Estimated by a model fitted to DFT

When an extra Cl atom between lattice sites in the first coordination shell of Sb occupying one Ge site in rutile GeO2 (P42/mnm) is calculated with ML-predicted HSE06 (remark: shallow levels aren't counted), the transition level above valence band (+2/0) is 2.54 eV.
We ran surrogate DFT-HSE06 on the complex formed by an interstitial H atom and an interstitial vanadium atom in baddeleyite (ZrO2) (remark: shallow levels aren't counted) and found that its ε(2+/+) − Ev is 3.51 eV.